Estimates for ideal, clean interfaces

Within ML-r2SCAN+rVV10, P21/m HfSe3(001) on Pm-3m Rb3AuO(110) is found to have an ideal work of separation (W_sep) of 0.4 J/m2.